Neural-network predictions for materials that may not exist

ML-r²SCAN+rVV10 shifted to the HSE06 gap gives Sr6PdSe5 (C2/m, #12) a birefringence at a wavelength of 589 nm of 0.0176.

ML-r²SCAN+rVV10 shifted to the HSE06 gap gives Sb2SeS2 (R-3m, #166) a birefringence at a wavelength of 589 nm of 1.14.

ML-r²SCAN shifted to the HSE06 gap gives Li5YO4 (P2/m) a birefringence at a wavelength of 589 nm of 0.035.

ML-r²SCAN+rVV10 shifted to the HSE06 gap gives Rb3NaSr2Ag4Cl12 (C2/m, #12) a birefringence at a wavelength of 589 nm of 0.0230.

ML-r²SCAN shifted to the HSE06 gap predicts that CaIrGeO6 (Cc, #9) has a birefringence at a wavelength of 589 nm of 1.07.

ML-r²SCAN+rVV10 shifted to the HSE06 gap predicts that GaLiTeBr6 (P312, #149) has a birefringence at a wavelength of 589 nm of 0.080.

ML-r²SCAN+U shifted to the HSE06 gap gives CaCo2O4 (P-1, #2) a birefringence at a wavelength of 589 nm of 0.26.

ML-r²SCAN shifted to the HSE06 gap predicts that Ba7SrGa32O56 (C2, #5) has a birefringence at a wavelength of 589 nm of 0.0136.

ML-r²SCAN+rVV10 shifted to the HSE06 gap predicts that Ag2AlAsSe4 (P1, #1) has a birefringence at a wavelength of 589 nm of 0.71.

ML-r²SCAN+U shifted to the HSE06 gap gives ZnGeAu2S2O4 (P-3, #147) a birefringence at a wavelength of 589 nm of 0.34.

ML-r²SCAN+rVV10 shifted to the HSE06 gap predicts that Cs3K4Mg3I2Cl12 (P-1, #2) has a birefringence at a wavelength of 589 nm of 0.187.

ML-r²SCAN shifted to the HSE06 gap gives Cs2PtNpO6 (I4/mmm, #139) a birefringence at a wavelength of 589 nm of 1.20.

ML-r²SCAN+rVV10 shifted to the HSE06 gap gives Ba2CdS3 (Pnma, #62) a birefringence at a wavelength of 589 nm of 0.033.

ML-r²SCAN shifted to the HSE06 gap predicts that Pr2ZrS5 (Pnma, #62) has a birefringence at a wavelength of 589 nm of 0.103.

ML-r²SCAN shifted to the HSE06 gap gives La7Ag8ZrO16 (Cm, #8) a birefringence at a wavelength of 589 nm of 0.36.

ML-r²SCAN shifted to the HSE06 gap predicts that germanous oxide (GeO) (P2_12_12_1, #19) has a birefringence at a wavelength of 589 nm of 0.47.

ML-r²SCAN shifted to the HSE06 gap + SOC predicts that CsSrCaSb2Pb2Br15 (P4/nbm, #125) has a birefringence at a wavelength of 589 nm of 0.068.

ML-r²SCAN+rVV10 shifted to the HSE06 gap gives K2OsOCl5 (Pnma, #62) a birefringence at a wavelength of 589 nm of 0.209.

ML-r²SCAN+U shifted to the HSE06 gap gives MgInGaO4 (Imma) a birefringence at a wavelength of 589 nm of 0.0182.

ML-r²SCAN+rVV10 shifted to the HSE06 gap gives C16H22CuN4O10 (P2/m, #10) a birefringence at a wavelength of 589 nm of 0.28.

ML-r²SCAN shifted to the HSE06 gap predicts that CsLa(SeO4)2 (P2/m, #10) has a birefringence at a wavelength of 589 nm of 0.045.

ML-r²SCAN+U shifted to the HSE06 gap predicts that NiSnSbAsO5 (P-1, #2) has a birefringence at a wavelength of 589 nm of 0.169.

ML-r²SCAN shifted to the HSE06 gap + SOC gives Gd7Sn7Te7PO20 (I4/mmm) a birefringence at a wavelength of 589 nm of 0.31.

ML-r²SCAN+rVV10 shifted to the HSE06 gap gives Ba6VSe5 (C2/m, #12) a birefringence at a wavelength of 589 nm of 0.033.

ML-r²SCAN shifted to the HSE06 gap gives Sr6PtTi5O18 (C2/m) a birefringence at a wavelength of 589 nm of 0.0149.

ML-r²SCAN+rVV10 shifted to the HSE06 gap predicts that C12H12Br4N2Pd (P-1, #2) has a birefringence at a wavelength of 589 nm of 0.55.

ML-r²SCAN+rVV10 shifted to the HSE06 gap predicts that Cs2PdS2 (Immm) has a birefringence at a wavelength of 589 nm of 0.79.

ML-r²SCAN+rVV10 shifted to the HSE06 gap predicts that TiSiOF6 (P21) has a birefringence at a wavelength of 589 nm of 0.099.

ML-r²SCAN+U shifted to the HSE06 gap predicts that Rb4VO4 (P-1, #2) has a birefringence at a wavelength of 589 nm of 0.072.

ML-r²SCAN+U shifted to the HSE06 gap predicts that V2OF9 (Cm) has a birefringence at a wavelength of 589 nm of 0.124.

ML-r²SCAN+rVV10 shifted to the HSE06 gap gives AlGePSe (P3m1, #156) a birefringence at a wavelength of 589 nm of 0.235.

ML-r²SCAN+rVV10 shifted to the HSE06 gap gives Cs2RbScAs2 (Ibam, #72) a birefringence at a wavelength of 589 nm of 0.35.